Surrogate-model predictions for real and hypothetical materials (not first-principles results).

Ga<sub>6</sub>PtZr<sub>2</sub>Si<sub>4</sub> (space group Cmm2) was studied in ML-r²SCAN, where its absorptive part of the interband relative permittivity at 2 eV equals 29. C10H8IN3O4 (space group P4/mmm) was studied in ML-r2SCAN+rVV10, where its density equals 2.1 g/cc. Sn<sub>3</sub>GeTe<sub>4</sub> (space group I4/mmm) was studied in ML-r2SCAN+rVV10, where its electronic density of states N(E<sub>F</sub>) with SO coupling equals 0.008 per eV per atom. Within ML-r2SCAN+SOC, CH<sub>3</sub>CsN<sub>2</sub>O (space group P2<sub>1</sub>2<sub>1</sub>2<sub>1</sub>) is found to have a conduction-band spin splitting of 0 meV. Mn<sub>4</sub>La<sub>12</sub>Si<sub>8</sub>O<sub>39</sub> (space group Cm) was studied in ML-r2SCAN and PBEsol+U, where its vibrational frequency with the highest IR intensity equals 790 1/cm. YPd2Bi (space group P4/mmm) was studied in ML-r2SCAN+rVV10, where its 66 component of the elastic stiffness tensor in Voigt notation equals 35 GPa. ScTiNi4 (space group F-43m) was studied in ML-r²SCAN, where its spin polarization of the density of states at the Fermi level equals 13 %. Within ML-r²SCAN, Ag2BeSe4Si (space group I-4) (at T = 300 K) is found to have a tunnelling contribution as a percentage of thermal conductivity of 18. Within ML-r²SCAN, TiGe7O16 (space group P1) is found to have a m*<sub>DOS</sub>,h of 9 m0. Within ML-r2SCAN and r2SCAN+rVV10, C<sub>4</sub>Br<sub>4</sub>AgF<sub>4</sub>N<sub>2</sub>NbO (space group Cmce) is found to have a highest polar longitudinal optical phonon frequency of 1978 1/cm. Within ML-r²SCAN, Ta<sub>2</sub>LiKP<sub>4</sub>O<sub>16</sub> (space group P-1) is found to have a 11 component of the elastic stiffness tensor in Voigt notation of 94 GPa. Within ML-r²SCAN, Al<sub>6</sub>ScSr (space group Pmm2) is found to have a 66 component of the elastic stiffness tensor in Voigt notation of 48 GPa. Within ML-r²SCAN, InCo<sub>4</sub>Mo<sub>3</sub> (space group I4/mmm) is found to have an energy of the lowest plasmon mode of 15 eV. Within ML-r2SCAN+rVV10 shifted to the HSE06 gap, C<sub>4</sub>H<sub>4</sub>SrF<sub>4</sub>P<sub>2</sub>NbO (space group Cmce) is found to have a direct absorption coefficient at 589 nm of 0 per μm. Within ML-r²SCAN, Ir<sub>6</sub>Ca<sub>2</sub>As (space group C2/m) is found to have an ω<sub>p</sub>,max of 3.6 eV. Within ML-r2SCAN+rVV10, Ag3GaTiO5 (space group C2/m) is found to have an estimated lowest direct bandgap of 1.5 eV.